Calculated results with some random noise added

Within approximate HSE, a nearest-neighbor Vac_{O}–C_{O} pair in α-Al2O3 (remark: the host may rearrange around C_O–v_O(-3); a lower state of C_O–v_O(-3) may be missing) is found to have a pair binding energy ((C_{O}–Vac_{O})^3- formed from C_{O}^2- + Vac_{O}^1-, positive if bound) of 0.39 eV.
A nearest-neighbor Vac_{N}–Si_{Al} pair in wurtzite AlN was studied in approximate HSE, where its transition level ε(2+/1+) measured from the VBM equals 3.39 eV.
Within approximate HSE, a nearest-neighbor H_{i}–Y_{Zr} pair in monoclinic ZrO2 is found to have a pair binding energy ((Y_{Zr}–H_{i})^2- formed from Y_{Zr}^1- + H_{i}^1-, positive if bound) of 0.18 eV.
Migration of the Li interstitial in zircon-type ZrSiO4 (#141) (1+ charge state) was studied in approximate r²SCAN, where its [0 0 1] migration barrier equals 0.04 eV.
Within approximate r²SCAN, migration of the Mo interstitial in rhombohedral LiTaO3 (#161) (6+ charge state) (remark: In r2SCAN the search met a form with two or more host atoms on other elements' sites, 2.7 eV under the path's top; The lowest form's or the saddle's largest moves, in the smaller cell and then in HSE06, add up to over 0.8 Å, so HSE06's value is less sure) is found to have a migration barrier within the (0 0 1) plane of 4.11 eV.
Within approximate HSE, a nearest-neighbor O_{i}–Nb_{Hf} pair in baddeleyite-type HfO2 (remark: Nb_Hf–O_i(+1) is lower with its parts further apart) is found to have a transition level ε(2+/1+) measured from the VBM of 0.95 eV.
Within approximate r²SCAN, migration of the Zr interstitial in bixbyite Y2O3 (#206) (4+ charge state) (remark: r2SCAN's barrier changed by -0.51 eV from the smaller supercell to the larger, so it may not be converged in the cell's size; In r2SCAN a form with the displaced host atom further from the guest, or the host further rearranged, lies up to 0.5 eV below the lowest compact form) is found to have a migration barrier for 3D percolation of 1.8 eV.
Within approximate HSE, P on S's site next to P on S's site in 2H-MoS2 (P63/mmc) (remark: P_S–P_S(0) has its parts in two layers) is found to have a pair binding energy ((P_{S}–P_{S})^0 formed from P_{S}^1- + P_{S}^1- + 2 h⁺, positive if bound) of 0.25 eV.
A nearest-neighbor H_{i}–Vac_{O} pair in argutite (GeO2) was studied in approximate HSE (remark: the atom fills the vacancy), where its transition level ε(3+/1+) measured from the VBM equals 1.98 eV.
A nearest-neighbor Si_{C}–Ga_{Si} pair in 4H-SiC was studied in approximate HSE (remark: Ga_Si–Si_C(+1) can rearrange into a lower defect; Ga_Si–Si_C can rearrange into a lower defect), where its transition level ε(1+/0) measured from the VBM equals 0.65 eV.
Within approximate HSE, Sn on Si's site next to a vacancy of Si in alpha-quartz SiO2 (P3221) (remark: Sn_Si–v_Si(0) may not be converged; Sn_Si–v_Si can rearrange into a lower defect) is found to have a pair binding energy ((Sn_{Si}–Vac_{Si})^0 formed from Sn_{Si}^0 + Vac_{Si}^0, positive if bound) of 1.14 eV.
Within approximate r²SCAN, migration of the Sn interstitial in orthorhombic Si2N2O (#36) (2+ charge state) is found to have a [0 0 1] migration barrier of 1.54 eV.
Within approximate HSE, a nearest-neighbor Sn_{In}–Be_{In} pair in zinc-blende InP is found to have a pair binding energy (Fermi level at the valence band maximum, positive if bound) of 0.4 eV.
A nearest-neighbor P_{Si}–Hf_{Si} pair in beta-Si3N4 was studied in approximate HSE (remark: some electrons of Hf_Si–P_Si(-5) may be the host's own; Hf_Si–P_Si(-5) may not be converged), where its transition level ε(3-/5-) measured from the VBM equals 5.28 eV.
A nearest-neighbor Vac_{O}–Si_{La} pair in hexagonal La2O3 (#164) was studied in approximate HSE, where its transition level ε(1-/2-) measured from the VBM equals 4.32 eV.
Within approximate HSE, a nearest-neighbor P_{Si}–P_{Si} pair in zinc-blende Si0.5Ge0.5 (#216) (an ordered alloy) (remark: P_Si–P_Si can rearrange into a lower defect; P_Si(+1) can rearrange into a lower defect) is found to have a pair binding energy ((P_{Si}–P_{Si})^1+ formed from P_{Si}^1+ + P_{Si}^1+ + e⁻, positive if bound) of -0.04 eV.